Learned estimates of DFT results for possibly hypothetical materials:

NaSbO3–CaTi0.75Zr0.25O3 heterointerface, strained to AgNbO3 (001) | an ML model of a dielectric-dependent hybrid + spin-orbit coupling (remark: this method failed a lab check) | ΔEc (CaZr0.25Ti0.75O3 relative to NaSbO3): 1.58 eV
Al2Ti2ScCe7N12 (space group R-3m) | ML-r²SCAN | heat of formation: -1.71 eV per atom
Y5ScRh6 (space group Cmmm), (081) surface | ML-GGA-PBEsol | work function φ: 3.44 eV
UBa2CsO5 (space group Immm), neutral vacant uranium site (Va_U), U-rich limit | ML-r²SCAN | defect formation enthalpy ΔHf: 10.24 eV
Ti2N on Ge(001) | ML-r2SCAN with HSE06 band edges (remark: this method failed a lab check) | Schottky barrier height for electrons: 0.54 eV
ordered PtHg0.5Cd0.5 (space group P4/mmm) | ML-r²SCAN | bulk modulus B0: 162 GPa
Cd2Sr4As2Se3 (space group P63/mmc) | ML-G0W0 with spin-orbit coupling | predicted energy band gap: 1.62 eV
Mg2AgTlF6 (space group Fm-3m) | ML-HSE | predicted energy band gap: 4.79 eV
La4TmGe3SbIr4Ru6 (space group Cmmm) | ML-r²SCAN (remark: 4f levels left out) | predicted energy band gap: 0.00 eV
InTmSrO4 (space group Pmc21) | ML-HSE (remark: 4f levels left out) | predicted energy band gap: 4.41 eV
Ca3Pu6Si4Ni3Pb4O14 (11-20) (space group R-3c), from the bulk band edges | ML-r2SCAN+U | IP: 3.40 eV
FeInTeO6 (space group P-421m), (001) surface | ML-r²SCAN | surface energy σ: 1.24 J m⁻²